Estimates, from a fitted model

# ML-estimated band gap [electron volts]; ML-estimated volume per atom V₀ [Å³]; ML-estimated melting temperature [K]
Zr2SiC3 = 1.15 12.47 2600
Rb<sub>3</sub>PCr<sub>3</sub>H<sub>4</sub>O<sub>15</sub> = 2.43 14.68 730
Li<sub>5.4</sub>Na<sub>0.6</sub>Br<sub>3</sub>N = 3.19 18.56 920
YSi<sub>6</sub>N<sub>9</sub> = 4.71 11.22 2200
Cu<sub>2</sub>Zn<sub>0.8</sub>Cd<sub>0.2</sub>GeSe<sub>2</sub>S<sub>2</sub> = 1.79 20.5 1200
BaSiP2 = 1.85 24.7 1700
Au<sub>2</sub>LaSe<sub>4</sub>O<sub>16</sub> = 2.65 15.63 770
PbSe0.02S0.98 = 0.42 26.2 1400
GaMo4O8 = 1.14 11.09 1800
ZnNdKTe<sub>3</sub> = 1.73 33.9 1300
CsTb0.8Y0.2S2 = 3.53 29.2 1800
PbAl<sub>4</sub>Ba<sub>4</sub>O<sub>12</sub> = 3.80 15.64 1800
K6Hg11Te6S26 = 2.21 26.8 760
Zn<sub>0.91</sub>Co<sub>0.09</sub>O = 3.25 11.88 1900
LiNb<sub>0.41</sub>Ta<sub>0.59</sub>O<sub>3</sub> [#161] = 4.07 10.56 1700
La<sub>0.08</sub>EuEr<sub>0.92</sub>CuS<sub>3</sub> = 1.90 21.6 1500
CdO6Se2Tl2 = 3.89 17.06 880
BaZn<sub>3</sub>S<sub>4</sub> = 3.43 22.0 1600
Sn<sub>0.56</sub>Ge<sub>0.44</sub>Se = 0.96 25.2 870
GdRbSi<sub>2</sub>O<sub>6</sub> [#15] = 6.37 14.69 1600
Cd<sub>0.8</sub>Cu<sub>0.2</sub>O [#225] = 1.96 12.64 1400
Sc<sub>2</sub>C<sub>0.92</sub>Cl<sub>2</sub>O<sub>0.08</sub> = 1.39 18.39 1500
La<sub>2</sub>SiO<sub>7</sub>Zr = 5.58 13.72 2200
TiBeNa<sub>2</sub>S<sub>4</sub> = 2.12 19.76 1100